Estimates, from a fitted model

compound | ML-estimated band-gap energy [eV]
K0.24Li0.76PbBr3 = 3.04
Ag2.9Cu0.1SiTe3 = 1.16
Zr0.39Ti0.61S3 = 1.30
GeAs2Se4 (Pnma) = 1.36
NdS3Yb = 1.79
H5Rb3Zn = 4.54
tetragonal IO2PbY (I4/mmm) = 3.25
Cl3H6O2Sc = 5.42